Estimates, from a fitted model

For each compound: ML-estimated bulk modulus [GPa]; ML-estimated enthalpy of formation [eV/atom]; ML-estimated highest phonon frequency [cm⁻¹]
MgH | 43 -0.12 931
LiHg2IBr4 | 15 -0.81 338
Ti2GeN | 190 -1.26 573
CsBa2NiO6 | 51 -1.80 785
Tb2Zr2Tl3Ag3S10 | 51 -1.28 324
BaTaBiF10 | 37 -3.27 645
KI3 | 7.3 -0.84 167
TiWO4 | 220 -2.63 768
Rb6GaSb3 | 17 -0.54 205
Sn0.6Hg0.4Cl2 | 16 -1.02 315
LiBr0.8I0.2 [P63mc] | 19 -1.71 309
Rh6P | 260 -0.26 352
Cr6S | 160 -0.19 417
Cd2Si7S16 [P-4b2, #117] | 33 -0.81 594
Sc2Ni12As7 [P-6] | 160 -0.56 308
Cr13N2 | 210 -0.12 662